Estimates, from a fitted model

Columns: ML-estimated bulk modulus [GPa]; ML-estimated highest phonon frequency [cm⁻¹]
AuH₅O₆N 18.8 3366
Ni7Si3 195 407
Y₃VIr₃O₁₃ 182 795
Sn₀.₉Pb₀.₁Te 39.6 49.9
Bi₂O₄Pt [P4₂/mbc] 61 620
BaCr2VO11 37.2 1043
In₀.₅₃₉Nb₂.₂₅V₀.₇₅Te₄ 73 298
Ga0.089Al0.801B2 166 1009
Mg₀.₉Sr₀.₁Br₂ 21.6 292
Ba₂Mn₂Al₂Cr₇Sn₂O₂₂ 165 759
La1.9Tb0.1O3 [P-3m1] 115 516
Dy₂SrAl₂S₇ [I4/mmm] 64 451
MgAs₂ 41.1 313
Cs₆Br₄O 14.8 217
RbRu₂Sb₂ 39.1 271
Mo₃Sb₀.₄₁Te₆.₅₉ 40.6 286
KSe₃ 15.7 254
CaH₂O₅W 54 2251
SbIr2 214 222
Mg0.92Mn0.08O 164 528
NaI₃ 8.5 179
SrH4C5N2O5 24.2 2974
Bi2Ga4Te9 28.7 213
Ca₃Ga₂Ge₃ 54 261